Surrogate-model predictions

We ran ML-estimated r2SCAN on Cu atom at an interstitial site in charge state +2 in ZnTe (zinc-blende) and found that its migration energy is 0.32 eV. When Fe(i) in charge state +3 in MgO (rock-salt) is calculated with ML-r2SCAN, the kinetic barrier to long-range diffusion is 0.99 eV. When Sr(Zr) diffusing via V(Zr) in the -6 charge state in ZrO2 (tetragonal) is calculated with ML-estimated r2SCAN, the energy barrier for diffusion (excluding formation) is 3.12 eV. We ran surrogate r2SCAN on Mg(i) carrying total charge +2 in SiC (P63mc) (4H) and found that its activation energy for migration is 2.41 eV. We ran surrogate r2SCAN on Br interstitial [+3] in hexagonal La2O3 and found that its migration barrier is 1.57 eV. We ran ML-predicted r2SCAN on Si interstitial carrying total charge +4 in C (Fd-3m) (diamond-cubic) and found that its long-range migration barrier is 2.97 eV. We ran surrogate r2SCAN on the +4 state of diffusing Zr interstitials in LaAlO3 (rhombohedral) and found that its kinetic barrier to long-range diffusion is 2.95 eV. We ran estimated r2SCAN on the +2 state of diffusing Pd interstitials in zinc-blende GaP and found that its energy barrier for diffusion (excluding formation) is 0.82 eV. When Ni_In bound to a nearest-neighbour In vacancy in charge state -2 in bixbyite In2O3 is calculated with ML-predicted r2SCAN, the hopping barrier for long-range diffusion is 2.26 eV. We ran surrogate r2SCAN on the +2 state of Mn interstitial in rhombohedral LiTaO3 and found that its migration barrier is 1.54 eV. When mobile interstitial Pd in the +2 charge state in SnO (tetragonal) is calculated with ML-r2SCAN, the long-range migration barrier is 0.9 eV. When the interstitial W atom [0] in GeO2 (α-quartz) is calculated with estimated r2SCAN, the migration barrier is 1.8 eV. When B on interstitial sites [0] in CdTe (zinc-blende) is calculated with ML-predicted HSE06, the migration enthalpy is 0.84 eV. When migration of interstitial tantalum in SnO2 (P42/mnm) (rutile, charge +1) is calculated with ML-predicted r2SCAN, the kinetic barrier to long-range diffusion is 1.65 eV. When S_i in the +2 charge state in wurtzite AlN is calculated with ML-predicted r2SCAN, the long-range migration barrier is 1.6 eV. We ran ML-HSE06 on interstitial barium diffusion in Si2N2O (Cmc21) (orthorhombic, charge +2) and found that its migration barrier is 1.34 eV. When Nb_Si + V_Si complex [0] in Si (Fd-3m) (diamond-cubic) is calculated with surrogate r2SCAN, the activation energy for migration is 2.06 eV. We ran ML-predicted r2SCAN on the Cd interstitial, q = 0 in zinc-blende BAs and found that its migration enthalpy is 1.4 eV. When the +4 state of the interstitial Mn atom in Ga2O3 (β-phase) is calculated with ML-predicted r2SCAN, the rate-limiting migration barrier is 1.24 eV. When the 0 state of diffusing Si interstitials in HfO2 (monoclinic) is calculated with ML-estimated HSE06, the migration energy is 2.3 eV. When diffusing Be interstitials with charge +2 in Sc2O3 (Ia-3) (bixbyite) is calculated with surrogate HSE06, the diffusion barrier is 1.9 eV. We ran surrogate r2SCAN on Mn_Y + V_Y complex with charge -4 in Y2O3 (Ia-3) (bixbyite) and found that its migration energy is 2.2 eV. When vacancy-mediated Ta_Al (V_Al partner) in the -2 charge state in Al2O3 (θ-phase) is calculated with surrogate HSE06, the long-range migration barrier is 2.66 eV. When Cr on interstitial sites in charge state +2 in InP (F-43m) (zinc-blende) is calculated with surrogate r2SCAN, the migration barrier is 0.98 eV.